Estimates, from a fitted model

For each compound: ML-estimated elastic constant C44 [gigapascals]; ML-estimated highest phonon frequency ω_max [THz]; ML-estimated formation energy [eV/atom]; ML-estimated thermal conductivity κ [W/(m K)]; ML-estimated Debye characteristic temperature [K]
EuPd₂.₈O₀.₂ | 48.4, 6.82, -0.80, 12.1, 231
LuZn₄Sn₈ | 24.6, 5.51, -0.17, 19.3, 215
FePd2 | 85, 7.00, -0.15, 70, 316
Cs₃Ni₂I₇ | 3.99, 6.41, -0.99, 0.492, 99.6
CdCo₃Si₂ | 96, 12.6, -0.34, 30.9, 487
AlSn2 | 23.4, 6.30, -0.05, 39.2, 239
Pb₃Ga₂Zr₃O₁₂ | 56, 23.6, -2.56, 1.77, 369
NaGa₃F₁₀ | 33.7, 20.6, -2.97, 3.22, 407
TiSiO4 | 87, 31.2, -3.20, 6.1, 727
SmMg₁.₄Cd₀.₆ | 34.7, 6.72, -0.24, 12.0, 237
ordered Si₀.₅Sn₀.₅O₂ | 75, 31.1, -2.50, 19.6, 571
V₀.₉Cr₀.₁ | 34.9, 8.97, -0.03, 24.7, 408
CMo [P-6m2] | 273, 18.5, -0.21, 143, 784
MgCrSi₄ | 84, 13.8, -0.16, 4.86, 634
Rb₉CaFe₂As₅ | 5.8, 8.63, -0.50, 0.82, 148
Li₀.₉₇Ag₀.₀₃Br | 17.7, 5.16, -1.77, 1.35, 251